Machine-learning estimates, not calculations

crystal; symmetry; system; functional; result
monoclinic HfO2; -; one K atom in an interstitial position and the Ba_Hf substitutional defect on neighbouring sites; ML-HSE06; charge-neutral pair binding energy 4.52 eV
InGaZnO4; P2/m; Y occupying one Zn site with Sr on the Zn sublattice as its nearest neighbour, an ordered alloy; ML-estimated HSE06; binding energy (attraction positive) for Sr_Zn(0) + Y_Zn(+1) → Sr_Zn–Y_Zn(+1) 0.07 eV
alpha-quartz SiO2; -; B_Si-C_i pair; surrogate HSE06; energy gain upon B_Si(-1) + C_i(+2) → B_Si–C_i(+1) 4.92 eV
wurtzite GaN; P63mc; first-neighbour pair formed by one N atom in an interstitial position and Ca on the Ga sublattice; estimated HSE06; binding energy (positive if they attract) (Ca_Ga(0) + N_i(+1) → Ca_Ga–N_i(+1)) 1.38 eV
c-In2O3; -; Ga substituting for In beside Ag in place of one In atom; ML-estimated HSE06; complex binding energy with E_F at mid-gap 0.24 eV
diamond cubic Si; -; N_Si-Na_i complex; ML-HSE06; association energy for N_Si(-1) + Na_i(+1) → N_Si–Na_i(0) 1.16 eV
α-Al2O3; -; complex of a Zn_Al substitution and a Na atom at an interstitial site; estimated HSE06; pair binding energy (Zn_Al(0) + Na_i(+1) → Zn_Al–Na_i(+1)) 0.3 eV
4H-SiC; -; complex of Pt substituting for Si and one Sc atom in place of a host C atom at nearest-neighbour separation; estimated HSE06; neutral complex dissociation energy 1.91 eV
β-Ga2O3; C2/m; Mo_Ga substitution beside Al on the Ga site; estimated HSE06; Fermi-level-dependent binding energy at the conduction band's bottom -0.01 eV
m-ZrO2; -; Lu_Zr-Sc_Zr complex; estimated HSE06; binding energy (positive if they attract) (Lu_Zr(-1) + Sc_Zr(-1) → Lu_Zr–Sc_Zr(-2)) -0.15 eV
hexagonal La2O3; -; 1NN complex of F substituting for O with one Mg atom in place of a host La atom; estimated HSE06; stabilization energy of the pair in F_O(+1) + Mg_La(0) → F_O–Mg_La(+1) 0.27 eV